Working with K5GdS4O16? Remember its ML-estimated electron effective mass is 6.4 m0.